Machine-learning estimates, not calculations

Q: What does estimated HSE06 give for the Be_La-O_La complex in hexagonal La2O3 (space group P-3m1) (remark: shallow levels aren't counted)?
A: The transition level above valence band (+2/+1) is 1.11 eV.

Task: estimate the ML-predicted HSE06 result for the Y_Hf substitutional defect adjacent to substitutional In on the Hf site in monoclinic HfO2.
Answer: binding energy for all-neutral constituents 1.06 eV

Task: estimate the ML-estimated r2SCAN result for C on the Co site paired with a Co vacancy in fluorite-type CoSi2.
Answer: kinetic barrier to long-range diffusion 2.73 eV

Q: What does ML-predicted HSE06 give for a single N vacancy in the first coordination shell of Ca occupying one Si site in orthorhombic Si2N2O?
A: The stabilization energy of the pair in Ca_Si(0) + v_N(+1) → Ca_Si–v_N(+1) is 3.3 eV.

Q: What does estimated HSE06 give for one Fe atom in place of a host C atom with Bi occupying one Si site as its nearest neighbour in 4H-SiC (remark: shallow levels aren't counted)?
A: The CBM-referenced depth of ε(+3/+2) is 2.94 eV.

Q: What does ML-estimated HSE06 give for Sc on Al's site next to Ti on Al's site in θ-Al2O3?
A: The binding energy (positive if they attract) (Sc_Al(0) + Ti_Al(+1) → Sc_Al–Ti_Al(+1)) is 0.09 eV.

Task: estimate the ML-HSE06 result for the B_Al-C_i complex in wurtzite AlN (space group P63mc) (remark: shallow levels aren't counted).
Answer: transition level above valence band (0/-1) 3.91 eV

Task: estimate the surrogate HSE06 result for substitutional Sc on the Ga site with the Cu_Ga substitutional defect as its nearest neighbour in zinc-blende GaAs.
Answer: Fermi-level-dependent binding energy at the valence band's top 0.05 eV

Task: estimate the estimated HSE06 result for one Zn atom in place of a host Ge atom adjacent to a single Cr interstitial in diamond-cubic Ge (space group Fd-3m).
Answer: defect-pair binding energy for Zn_Ge(-2) + Cr_i(+1) → Zn_Ge–Cr_i(-1) 0.87 eV

Task: estimate the ML-HSE06 result for the Ga_Zn-Sr_Zn complex in wurtzite ZnO.
Answer: binding energy (positive if they attract) (Fermi level at the valence band's top) 0.05 eV

Task: estimate the ML-estimated HSE06 result for the first-neighbour pair formed by P at a site normally held by Zn and substitutional Sn on the Zn site in zinc-blende ZnS (space group F-43m) (remark: shallow levels aren't counted).
Answer: transition level above valence band (+3/+1) 1.32 eV

Q: What does ML-estimated r2SCAN give for the -2 state of the Te interstitial in fluorite CaF2?
A: The kinetic barrier to long-range diffusion is 1.25 eV.

Task: estimate the ML-HSE06 result for a complex of the Li_Si substitutional defect and C substituting for Si at nearest-neighbour separation in beta-Si3N4 (space group P63/m).
Answer: binding energy (Fermi level at mid-gap) 0.77 eV

Task: estimate the surrogate HSE06 result for a complex of substitutional Si on the O sublattice and an extra, interstitial O atom in Hf0.5Zr0.5O2 in hafnia's polar orthorhombic form, with Hf and Zr in alternate (001) planes (remark: shallow levels aren't counted).
Answer: 0/-2 thermodynamic level (from VBM) 3.6 eV

Task: estimate the ML-HSE06 result for interstitial Cr next to Cr at an interstitial site in c-Si (remark: shallow levels aren't counted).
Answer: thermodynamic +2/+1 level above the valence band 0.51 eV

Task: estimate the ML-HSE06 result for diffusing Se interstitials in the -2 charge state in GeO2 (space group P42/mnm) (rutile).
Answer: hopping barrier for long-range diffusion 0.98 eV

Q: What does ML-estimated r2SCAN give for Ge migration by the interstitial mechanism in BAs (space group F-43m) (zinc-blende, charge 0)?
A: The hopping barrier for long-range diffusion is 1.39 eV.

Task: estimate the ML-estimated HSE06 result for a vacancy of O next to interstitial Cu in α-quartz SiO2 (space group P3221) (remark: shallow levels aren't counted).
Answer: (0/-1) level measured from the valence band maximum 6.13 eV

Task: estimate the surrogate HSE06 result for Mg on the Si sublattice with a single As atom replacing Si as its nearest neighbour in zircon-type HfSiO4.
Answer: binding energy of the pair in charge state +2 0.05 eV

Task: estimate the estimated HSE06 result for the Hf_Ga-Te_Sb complex in zinc-blende GaSb (space group F-43m).
Answer: binding energy (positive if they attract) (Fermi level at the conduction band's bottom) 0.19 eV

Q: What does estimated r2SCAN give for the +2 state of interstitial W in AlAs (zinc-blende)?
A: The migration barrier is 1.46 eV.

Q: What does estimated HSE06 give for substitutional Si on the Sc site directly beside Sr occupying one Sc site in C-type Sc2O3?
A: The binding energy (attraction positive) for Si_Sc(+1) + Sr_Sc(0) → Si_Sc–Sr_Sc(+1) is 0.77 eV.

Task: estimate the surrogate HSE06 result for Sb on Sn's site next to Y on Sn's site in rutile SnO2.
Answer: binding energy (Fermi level at the valence band's top) -0.03 eV

Task: estimate the ML-predicted r2SCAN result for interstitial Co diffusion in LiTaO3 (space group R3c) (rhombohedral, charge +2).
Answer: energy barrier for diffusion (excluding formation) 1.8 eV